Neural-network predictions for possibly hypothetical materials (not calculations).

| formula | symmetry | method | surface energy per unit area [J/m^2] |
|---|---|---|---|
| Mo₃V₂H(001) surface | I4̄m2 | ML-r2SCAN meta-GGA | 2.83 |
| Sb₄TeS₅(010) surface | Pmn2₁ | ML-r2SCAN+rVV10 | 0.24 |